Estimates for ideal, clean interfaces

We ran surrogate r2SCAN+rVV10 on tetragonal TaP(101) grown on tetragonal Nb5Ge3(101) and found that its work of separation is 3.82 J/m². We ran surrogate r2SCAN+rVV10 on hexagonal Nb3Se4(10-10) grown on body-centered cubic Mo(100) and found that its work of separation is 2.52 J/m². We ran surrogate r2SCAN+rVV10 on tetragonal Hf3Ge(110) grown on orthorhombic Ti6Ge5(010) and found that its work of separation is 3.98 J/m². We ran surrogate r2SCAN+rVV10 on α-Al(110) grown on ε-Ni3N(0001) and found that its work of separation is 3.77 J/m².